Properties predicted by machine learning for materials that may not exist.

Crystal  Space group  Case  Theory  Result
WCo3Ge4  Pmm2  -  ML-DFT-r2SCAN  550 nm reflectance 47.5 %
Ga$_2$GeTe$_5$  #8  300 K  ML-r2SCAN+rVV10  wavenumber below which vibrational modes carry 50% of the heat current 27.9 cm^-1
P6$_3$/mmc WB$_2$ (0001) with a P$\bar{3}$m1 Ta$_2$C (0001) overlayer  -  -  ML-r2SCAN+rVV10  closest atomic contact across the interface 2.66 Å
Nb$_5$Fe$_6$Zn  #10  -  ML-DFT-r2SCAN  min. plasma freq. 2.05 eV
MoGe(NH$_3$)$_4$Cl$_6$  #64  -  ML-r2SCAN+rVV10 shifted to the HSE06 gap  long-wavelength Δn 0.079
Sr2CaSbAs  Cmc21  at 300 K  ML-r2SCAN+rVV10  wavenumber below which vibrational modes carry 50% of the heat current 39.3 cm^-1
LaAcGaN$_3$  #5  -  ML-r2SCAN shifted to the HSE06 gap  real part of the complex refractive index at 589 nm 2.82
Ag$_4$Se  #63  -  ML-r2SCAN+rVV10  real relative permittivity (n² − k²) at 633 nm 3.4